Machine-learning estimates, not calculations

Crystal	Method	Remark	Ideal work of separation [J/m^2]
Ta$_{2}$Se$_{3}$ (10$\bar{1}$) covered by NdMg$_{2}$ (110)	ML-estimated r2SCAN+rVV10	-	1.51
I4/mmm NbPd3(001) on R-3m NaYS2(10-11)	ML-estimated r2SCAN+rVV10	this method failed a lab check: work of separation	1.46
rutile-type SnO$_{2}$ (101)–Ca (001) interface	ML-estimated r2SCAN+rVV10	this method failed a lab check: a work of adhesion's change between two substrates	3.37
Pm-3m TiRu(110) on F-43m TaRuSb(110)	ML-estimated r2SCAN+rVV10	this method failed a lab check: work of separation	4.75
Pm-3m ThTe(110) on Fd-3m Ge(100)	ML-estimated r2SCAN+rVV10	this method failed a lab check: work of separation	1.64
lithiophosphate-type Li$_{3}$PO$_{4}$ (110)–CuPd (110) interface	ML-estimated r2SCAN+rVV10	this method failed a lab check: a work of adhesion's change between two substrates	0.61
Pm-3m NdCd(111) on Fm-3m YH2(111)	ML-estimated r2SCAN+rVV10	-	1.36
Bi$_{2}$Ir$_{2}$O$_{7}$ (100) covered by HfW$_{2}$ (100)	ML-estimated r2SCAN+rVV10	-	5.85
Im-3m W(110) on Pnma SnS(100)	ML-estimated r2SCAN+rVV10	this method failed a lab check: work of separation	1.9
TiO$_{2}$ (100) (rutile type)–Hf (0001) interface	ML-estimated r2SCAN+rVV10	this method failed a lab check: a work of adhesion's change between two substrates	2.76
P2/c LuTaO4(010) on I41/a AgTcO4(112)	ML-estimated r2SCAN+rVV10	-	0.71
Si (111) covered by Hf$_{2}$S (0001)	ML-estimated r2SCAN+rVV10	this method failed a lab check: work of separation	3.65
Fm-3m ScB12(111) on P-6m2 InSe(0001)	ML-estimated r2SCAN+rVV10	this method failed a lab check: work of separation	0.41
Pm-3m HoRh(111) on R-3m GeSb2Te4(0001)	ML-estimated r2SCAN+rVV10	this method failed a lab check: work of separation	1.99
PtGe (011) covered by Na (110)	ML-estimated r2SCAN+rVV10	-	1.53
Cu$_{2}$ZnSnS$_{4}$ (001) covered by Ba$_{2}$HfS$_{4}$ (001)	ML-estimated r2SCAN+rVV10	-	0.73
ZrIr$_{3}$ (100) covered by ZrMo$_{2}$ (111)	ML-estimated r2SCAN+rVV10	-	6.14
AgInO$_{2}$ (01$\bar{1}$2) covered by FeRh (100)	ML-estimated r2SCAN+rVV10	this method failed a lab check: work of separation	2.51
P6/mmm YB2(10-11) on P-421m AgYTe2(001)	ML-estimated r2SCAN+rVV10	this method failed a lab check: work of separation	1.44
SrCl$_{2}$ (111) covered by GaSe (0001) (P6$_{3}$/mmc)	ML-estimated r2SCAN+rVV10	-	0.18
TbZn (111) covered by Cs (100)	ML-estimated r2SCAN+rVV10	-	0.78
P63/mcm Zr5Ge3(0001) on P6/mmm NbAu2(10-10)	ML-estimated r2SCAN+rVV10	-	4.01
TbZn (110) covered by Ta$_{3}$Al$_{2}$C (110)	ML-estimated r2SCAN+rVV10	-	3.26
MgAl$_{2}$C$_{2}$ (10$\bar{1}$1) covered by CoSn (10$\bar{1}$0)	ML-estimated r2SCAN+rVV10	this method failed a lab check: work of separation	2
SnS$_{2}$ (0001) covered by Ti$_{3}$SiC$_{2}$ (0001)	ML-estimated r2SCAN+rVV10	this method failed a lab check: work of separation	3.95
cubic ZrO$_{2}$ (111) covered by PdHg (111)	ML-estimated r2SCAN+rVV10	this method failed a lab check: work of separation	0.81
trigonal SiO$_{2}$ (01$\bar{1}$1) covered by SrMg (110)	ML-estimated r2SCAN+rVV10	this method failed a lab check: work of separation	2.49
CuAl (10$\bar{1}$) covered by TiB$_{2}$ (0001)	ML-estimated r2SCAN+rVV10	-	4.04
CoB (110) covered by Ta$_{2}$B (001)	ML-estimated r2SCAN+rVV10	-	5.82
I41/amd Sn(100) on P-3m1 SnSe2(0001)	ML-estimated r2SCAN+rVV10	this method failed a lab check: work of separation	0.43
Ni$_{2}$B (101) covered by ScRh$_{3}$ (110)	ML-estimated r2SCAN+rVV10	-	4.43
fluorite-type CeO$_{2}$ (110)–Ta (110) interface	ML-estimated r2SCAN+rVV10	this method failed a lab check: a work of adhesion's change between two substrates	3.02